VCu2Pd2F14 [R-3] was studied in ML-r2SCAN+U, where its isochoric specific heat at 298 K equals 0.605 J/(g K).

Within ML-r2SCAN meta-GGA, CoSrF2 [R-3m] is found to have an isochoric specific heat at 298 K of 0.508 J/(g K).

CsSc2Zr2N5 [P-1] was studied in ML-r2SCAN meta-GGA, where its isochoric specific heat at 298 K equals 0.414 J/(g K).

Zn3(BO3)(AsO4) [Cm] was studied in ML-r2SCAN meta-GGA, where its isochoric specific heat at 298 K equals 0.537 J/(g K).

Ca3SbGaO3 [P63/mmc] was studied in ML-r2SCAN meta-GGA, where its isochoric specific heat at 298 K equals 0.479 J/(g K).

KSrS2N6O2 [Amm2] was studied in ML-r2SCAN meta-GGA, where its isochoric specific heat at 298 K equals 0.670 J/(g K).

K2YRhCl6 [Fm-3m] was studied in ML-r2SCAN meta-GGA, where its isochoric specific heat at 298 K equals 0.495 J/(g K).

Mg3FeAl9Ge5 [P-62m] was studied in ML-r2SCAN meta-GGA, where its isochoric specific heat at 298 K equals 0.554 J/(g K).